Q: What does ML-r2SCAN meta-GGA give for a pair of Pb_Se and Se_Pb antisite defects in Pb$_2$Se (No. 194) (charge: 0)?
A: The antisite pair formation energy (nearby sites) is 1.7 eV.